Estimated by a model fitted to DFT

| Crystal | Symmetry | System | Functional | Remark | Result |
|---|---|---|---|---|---|
| tetragonal rutile tin(IV) oxide | - | F replacing O neighboring Hf replacing Sn | estimated HSE06 | - | association energy (neutral pair from neutral constituents, positive = bound) 0.15 eV |
| 4H-SiC | P63mc | Sn on Si's site next to vanadium (V, which isn't a vacancy) on Si's site | estimated HSE06 | - | association energy ((Sn$_\text{Si}$–vanadium$_\text{Si}$)′ from Sn$_\text{Si}^{×}$ + vanadium$_\text{Si}$′, positive = bound) 0.02 eV |
| cuprite red copper oxide | - | Cl replacing O neighboring F replacing O | estimated HSE06 | shallow levels aren't counted | (+2/0) defect level above the top of the valence band 0.5 eV |
| cubic yttrium sesquioxide | - | Ca replacing Y neighboring Ga replacing Y | ML-HSE06 | - | association energy ((Ca$_\text{Y}$–Ga$_\text{Y}$)$^{×}$ from Ca$_\text{Y}$′ + Ga$_\text{Y}^{•}$, positive = bound) 0.52 eV |
| rutile titanium(IV) oxide | #136 | As replacing Ti neighboring a missing O atom | surrogate HSE06 | - | association energy ((As$_\text{Ti}$–v$_\text{O}$)$^{•}$ from As$_\text{Ti}$′ + v$_\text{O}^{••}$, positive = bound) 0.61 eV |
| 2H-tungsten(IV) sulfide | - | Mg replacing W neighboring Zn replacing W | estimated HSE06 | - | association energy ((Mg$_\text{W}$–Zn$_\text{W}$)′′′ from Mg$_\text{W}$′′ + Zn$_\text{W}$′, positive = bound) 0.06 eV |
| molybdenum | - | v$_\text{Mo}$-mediated Cl$_\text{Mo}$ diffusion | ML-estimated r2SCAN | - | migration barrier 1.37 eV |
| low quartz (silicon(IV) oxide) | - | Ga replacing O neighboring Mg replacing Si | ML-HSE06 | shallow levels aren't counted | (-1/-2) defect level above the top of the valence band 6.33 eV |
| α-quartz germanium(IV) oxide | - | diffusion of interstitial Co, q = +1 | ML-estimated r2SCAN | - | migration barrier 0.3 eV |
| monoclinic ZrO2 | P21/c | interstitial Cr next to interstitial vanadium (V, which isn't a vacancy) | surrogate HSE06 | - | association energy ((Cr$_\text{i}$–vanadium$_\text{i}$)$^{•••}$ from Cr$_\text{i}^{•}$ + vanadium$_\text{i}^{••}$, positive = bound) 0.05 eV |
| monoclinic hafnium(IV) oxide | #14 | Si replacing Hf neighboring a Hf self-interstitial | ML-estimated HSE06 | shallow levels aren't counted | (0/-1) defect level above the top of the valence band 5.04 eV |
| gallium monoarsenide | - | Mg replacing Ga neighboring W replacing Ga | surrogate HSE06 | - | association energy (Fermi level at the valence band maximum, positive = bound) 0.74 eV |
| wurtzite AlN | P63mc | La on Al's site next to Li on Al's site | estimated HSE06 | shallow levels aren't counted | (+2/+1) defect level below the bottom of the conduction band 5.53 eV |
| corundum (aluminum(III) oxide) | - | Mg replacing Al neighboring Sr replacing Al | ML-predicted HSE06 | shallow levels aren't counted | (-1/-2) defect level above the top of the valence band 1.93 eV |
| hafnon (hafnium(IV) silicate) | - | Lu replacing Si neighboring Zr replacing Si | estimated HSE06 | shallow levels aren't counted | (+2/+1) defect level above the top of the valence band 0.2 eV |
| tetragonal strontium titanium trioxide | #140 | In replacing Ti neighboring Mg replacing Sr | ML-estimated HSE06 | shallow levels aren't counted | (0/-1) defect level above the top of the valence band 0.46 eV |